ML-r²SCAN gives cubic Zr5Nb6FePb3W (F-43m, no. 216) a reflectance (450 nm) of 54.2 %.

ML-r²SCAN gives trigonal NbGa3B2 (P3m1, no. 156) a reflectance (450 nm) of 55.8 %.

ML-r²SCAN predicts that trigonal TiGa3Co2Pt9 (P3m1, no. 156) has a reflectance (450 nm) of 56.9 %.

ML-r²SCAN gives orthorhombic Ca7Y14TiMn8 (Immm, no. 71) a reflectance (450 nm) of 47.3 %.

ML-r²SCAN gives SrAu6Zn4 (P-6m2) a reflectance (450 nm) of 67.9 %.

ML-r²SCAN gives orthorhombic Pd5Ir2Ca (Pbam, no. 55) a reflectance (450 nm) of 62.6 %.

ML-r²SCAN gives cubic ZrMgCuIr (F-43m, no. 216) a reflectance (450 nm) of 45.6 %.

ML-r²SCAN gives hexagonal Y2NiSi3 (P6/mmm, no. 191) a reflectance (450 nm) of 43.1 %.

ML-r²SCAN predicts that orthorhombic SrLaMg5Sc5 (Pmmm, no. 47) has a reflectance (450 nm) of 55.6 %.

ML-r²SCAN gives hexagonal YFeRu4 (P-6m2, no. 187) a reflectance (450 nm) of 64.7 %.

ML-r²SCAN gives Zn4Ga6Fe5Co5Rh20 (P2/m) a reflectance (450 nm) of 57.6 %.

ML-r²SCAN predicts that rhombohedral NiTi3S6 (R-3, no. 148) has a reflectance (450 nm) of 33.4 %.